Rough figures, taken from calculations and perturbed at random

{"compound": "BN", "space_group": "F-43m", "system": "Ga hopping via vacancies, zinc-blende, on B's site, paired with a vacancy of B, charge -3", "method": "approximate HSE06", "migration enthalpy (in all three dimensions) [eV]": 3.22}
{"compound": "anatase TiO2", "system": "diffusing Cu interstitials, q = +1", "method": "approximate r2SCAN", "activation energy for migration (in all three dimensions) [eV]": 1.15}
{"compound": "θ-Al2O3", "system": "+2 state of interstitial W atoms, unpaired electrons: 2", "method": "approximate r2SCAN", "migration energy (along [0 1 0]) [eV]": 1.32}